Calculated results with some random noise added

Q: What does approximate HSE06 give for a single Be atom replacing Al and a single Zn atom replacing Al on neighbouring sites in wurtzite AlN (P63mc)?
A: The fixed-charge binding energy (q = -1) is 0.18 eV.

Q: What does approximate HSE06 give for the O interstitial immediately neighbouring a single Hf atom replacing Al in α-Al2O3 (remark: the host may rearrange around Hf_Al–O_i(-2))?
A: The transition level above valence band (-1/-2) is 7.51 eV.

Task: estimate the approximate r2SCAN result for interstitial Ni atoms in charge state +1 in CdTe (zinc-blende, unpaired electrons: 1) (remark: The search reached its limit of time before it had tried every likely hop, so a lower path is likelier than usual).
Answer: migration barrier (in all three dimensions) 0.27 eV

Task: estimate the approximate r2SCAN result for Ta on the Zr site paired with a Zr vacancy in ZrN (Fm-3m) (rock-salt).
Answer: kinetic barrier to long-range diffusion (in all three dimensions) 3.74 eV

Q: What does approximate HSE06 give for B on the Mg sublattice as a nearest neighbour of a single Mg vacancy in rock-salt MgO?
A: The transition level above valence band (+2/+1) is -0.11 eV.

Q: What does approximate HSE06 give for a complex of P replacing a N atom and S at a N site in wurtzite GaN?
A: The binding energy (positive if they attract) (P_N(0) + S_N(+1) → P_N–S_N(+1)) is 0.24 eV.

Q: What does approximate HSE06 give for substitutional Se on the S sublattice next to interstitial H in bulk 2H-MoS2?
A: The E_C − ε(0/-1) is 0.84 eV.

Q: What does approximate r2SCAN give for interstitial chromium diffusion in HfO2 (Pca21) (polar orthorhombic, charge +3, unpaired electrons: 3)?
A: The migration enthalpy (along [0 0 1]) is 3.07 eV.

Q: What does approximate HSE06 give for a nearest-neighbor pair of a Sc atom occupying a Si site and a Ga_Si substitution in 4H-SiC?
A: The binding energy (positive if they attract) (Ga_Si(-1) + Sc_Si(0) → Ga_Si–Sc_Si(-1)) is 0.02 eV.

Task: estimate the approximate HSE06 result for a complex of a Li atom occupying a Ga site and a Sn_Ga substitution in β-Ga2O3.
Answer: thermodynamic charge transition level (+1/0) from the valence band 1.45 eV

Q: What does approximate HSE06 give for F on the O site next to interstitial F in c-In2O3 (remark: F_i(+1) can rearrange into a lower defect; F_i can rearrange into a lower defect)?
A: The equilibrium binding energy at the host's own trapped hole's level is -0.14 eV.

Q: What does approximate HSE06 give for a vacancy on the O site beside Ti substituting for Zr in monoclinic ZrO2?
A: The ε(+2/+1) above the valence band maximum is 3.45 eV.